Machine-learning estimates, not calculations

Task: estimate the ML-predicted HSE06 result for fluorine at an oxygen site paired with iron in place of one aluminum atom in alpha-Al2O3 in R-3c.
Answer: binding energy (positive if they attract) (F_O(+1) + Fe_Al(-1) → F_O–Fe_Al(0)) 0.85 eV

Q: What does ML-predicted HSE06 give for the nearest-neighbour pair of a single Al vacancy and Ge on the La sublattice in rhombohedral perovskite LaAlO3?
A: The binding energy (positive if they attract) (Ge_La(+1) + v_Al(-3) → Ge_La–v_Al(-2)) is 1.04 eV.

Task: estimate the ML-HSE06 result for the H interstitial and the Y_Mg substitutional defect on neighbouring sites in B1 MgO.
Answer: pair binding energy at total charge +2 -0.42 eV

Task: estimate the ML-HSE06 result for the Ba_W-Cd_W pair in 2H-WSe2.
Answer: binding energy (positive if they attract) (Ba_W(+1) + Cd_W(0) → Ba_W–Cd_W(+1)) 1.45 eV

Task: estimate the surrogate HSE06 result for copper in place of one zinc atom next to germanium on the zinc site in wurtzite ZnO.
Answer: binding energy, neutral complex from neutral partners 0.62 eV

Q: What does surrogate HSE06 give for the Se-on-O substitution immediately neighbouring one W atom in place of a host Zr atom in monoclinic ZrO2?
A: The pair binding energy (Se_O(-1) + W_Zr(-1) → Se_O–W_Zr(-2)) is 0.89 eV.

Q: What does ML-estimated HSE06 give for one Sn atom in place of a host Si atom directly beside substitutional Zn on the Si site in quartz (SiO2) in P3221?
A: The complex binding energy for total charge -1 is 0.27 eV.

Q: What does ML-predicted HSE06 give for Cd on Hf's site next to I on O's site in monoclinic HfO2?
A: The pair binding energy (Cd_Hf(0) + I_O(+3) → Cd_Hf–I_O(+3)) is 2.82 eV.